Surrogate-model predictions

Task: estimate the ML-estimated HSE06 result for the C_Ga–Ge_Ga complex in ZB GaAs.
Answer: binding energy (Fermi level at the valence band maximum, isolated defects minus complex) -0.21 eV

Q: What does surrogate HSE06 give for the Cu_Al–Nᵢ complex in theta-Al₂O₃ (#12) (remark: shallow levels aren't counted)?
A: The (-/2-) thermodynamic transition level above the valence band edge is 3.94 eV.

Q: What does ML-predicted r2SCAN give for V_C-mediated Pt_C diffusion in rock-salt TiC (#225)?
A: The migration barrier is 4.38 eV.

Q: What does ML-predicted HSE06 give for La on Sn's site next to S on O's site in α-SnO (P4/nmm) (remark: shallow levels aren't counted)?
A: The (+/-) thermodynamic transition level above the valence band edge is 0.4 eV.

Task: estimate the estimated HSE06 result for the Ca_Mg–Cuᵢ complex in MgO (#225).
Answer: binding energy (Ca_Mg⁰ + Cuᵢ²⁺ -> (Ca_Mg-Cuᵢ)²⁺, isolated defects minus complex) 0.04 eV

Q: What does surrogate HSE06 give for the B_La–V_O complex in hexagonal La₂O₃ (#164)?
A: The binding energy (B_La²⁺ + V_O²⁺ -> (B_La-V_O)⁴⁺, isolated defects minus complex) is 0.44 eV.

Q: What does surrogate r2SCAN give for Feᵢ diffusion in wurtzite ZnO (#186) (charge state 0)?
A: The migration barrier is 0.64 eV.

Q: What does estimated r2SCAN give for Bᵢ diffusion in diamond-cubic Si (#227) (charge state 0)?
A: The migration barrier is 0.78 eV.